Estimates for ideal, clean interfaces

* yttrium tetraboride (001) with a lanthanum tristannide (110) overlayer: surrogate r2SCAN+rVV10 ideal work of separation (W_sep) 2.52 J/m2
* iron(110) with a dinickel silicide (100) overlayer: surrogate r2SCAN+rVV10 ideal work of separation (W_sep) 4.23 J/m2
* trinickel silicide (110) with a LiGa(110) overlayer: surrogate r2SCAN+rVV10 ideal work of separation (W_sep) 3.45 J/m2
* P4/mbm YB4(001) on Pm-3m TmIn3(100): surrogate r2SCAN+rVV10 ideal work of separation (W_sep) 2.76 J/m2
* I4/mmm MoSi2(101) on Fm-3m Li2O(111): surrogate r2SCAN+rVV10 (remark: this method failed a lab check: work of separation) ideal work of separation (W_sep) 0.92 J/m2
* cubic cadmium selenide (110) with a TbHg(110) overlayer: surrogate r2SCAN+rVV10 (remark: this method failed a lab check: work of separation) ideal work of separation (W_sep) 1.47 J/m2
* P42/mnm FeF2(101) on P42/mnm MgF2(101): surrogate r2SCAN+rVV10 ideal work of separation (W_sep) 1.77 J/m2
* Fm-3m Au(100) on Im-3 IrP3(100): surrogate r2SCAN+rVV10 (remark: this method failed a lab check: work of separation) ideal work of separation (W_sep) 1.84 J/m2